Estimates, from a fitted model

For each compound: ML-estimated hardness [GPa]; ML-estimated Young's modulus [GPa]; ML-estimated T_m [K]
sodium selenide Na5Se3, 0.80 37.8 1222
Ni0.4Pt0.6, 1.83 228 1720
Fe0.7Mn0.3SO4, 4.15 89 1058
AlB2Ru2, 10.9 311 1920
rhombohedral Nb3.39Co9.61 intermetallic [R-3m], 9.8 270 1655
Hg3Ho2Sn2Te11Tl2, 1.26 34.5 950
europium cerium silver oxide EuCeAgO3, 5.2 113 1782
YCo0.9Ru0.1C, 8.3 162 1822
strontium tungsten molybdenum oxide SrWMo2O9, 5.9 84 1309
Pd4Co3 intermetallic, 2.12 187 1507
AlCoCu2, 4.23 197 1326
C0.9947Ru0.0053, 96 1097 2336
Bi1.46In1.46Pb0.02Te1.01Se1.73S0.32, 0.88 39.9 916
lanthanum gadolinium ruthenium carbide La0.05Gd0.95Ru3C0.444, 6.3 169 1901
Hf54Ni17 intermetallic, 5.8 117 1690
monoclinic AlAsO [P2_1/c], 6.4 107 1395
Ni0.4Fe0.4Cr0.194Pt0.006 intermetallic, 1.87 194 1473
BFe2S, 8.7 204 1485
HfFe0.75Ga1.25 intermetallic, 7.9 187 1665
yttrium neodymium hydride Y0.98Nd0.02H1.88, 3.60 138 1568
calcium magnesium oxide Ca0.68Mg0.32O, 7.0 206 2521
CeCoSn, 4.60 104 1482
Mn0.4Fe0.4Cr0.19Co0.01 intermetallic, 5.6 204 1483
Pd0.01Pt0.99Sn0.85Sb0.12Bi0.035, 5.9 124 1323